Surrogate-model predictions

With ML-DFT-r2SCAN, we obtain for Te migration by the interstitial mechanism in GeO2 in P3121 (α-quartz, charge 0) a migration barrier of 0.8 eV.